# Surrogate-model predictions for materials that may not exist (not simulated directly)

[ML-HSE06] (211)-oriented Mg4MnO5 surface (space group I4/m), from the bulk band edges: electron affinity χ = 0.10 eV
[ML-r²SCAN] (010)-oriented SnCr2O4 surface (space group Ama2), from the bulk band edges: electron affinity χ = 3.09 eV
[ML-HSE06] (101)-oriented NaMgPO4 surface (space group Pnma), from the bulk band edges: electron affinity χ = -0.44 eV
[ML-HSE06] (001)-oriented SiAsS3 surface (space group C2/m), from the bulk band edges: electron affinity χ = 3.83 eV